According to ML-r²SCAN, Ti$_5$NbIr$_2$ (space group P$\bar{4}$m2) has a C66 of 41.7 GPa.

At the ML-r²SCAN level, TmSc$_2$Cu (space group Pnma) shows a C66 of 35.6 GPa.

According to ML-r2SCAN+rVV10, Rb$_2$MgCl$_4$ (space group I4/mmm) has a C66 of 13.7 GPa.

According to ML-r²SCAN, Cr$_3$Zr (space group P4/mmm) has a C66 of 63.3 GPa.

According to ML-r²SCAN, Sr$_4$AlSbP$_2$O$_{13}$ (space group P2$_1$/m) has a C66 of 45.7 GPa.

At the ML-r²SCAN level, MoMnPt$_{14}$ (space group P4/mmm) shows a C66 of 101.2 GPa.

According to ML-r²SCAN, Sc$_3$Zr$_4$In (space group Amm2) has a C66 of 44.2 GPa.

At the ML-r2SCAN+rVV10 level, C$_{15}$H$_6$CuN$_7$O (space group Pmn2$_1$) shows a C66 of 6.7 GPa.

At the ML-r²SCAN level, TaTiB (space group Cmcm) shows a C66 of 146.1 GPa.

According to ML-r²SCAN, La9Zn7Pd3Pt3 (space group P4/mmm) has a C66 of 29.3 GPa.

According to ML-r²SCAN, Sc8RhZn2 (space group Pccm) has a C66 of 44.9 GPa.

According to ML-r²SCAN, MgTiCuIn (space group P4mm) has a C66 of 49.9 GPa.

According to ML-r²SCAN, ScPd6Ga5 (space group Cmmm) has a C66 of 16.5 GPa.

According to ML-r²SCAN, Sr$_2$LaTa$_3$O$_{11}$ (space group Immm) has a C66 of 76.3 GPa.

According to ML-r2SCAN+rVV10, Ca4HfAs4 (space group P42/nmc) has a C66 of 39.5 GPa.

According to ML-r²SCAN, LiY$_8$Al$_6$Au (space group Pnnm) has a C66 of 50.9 GPa.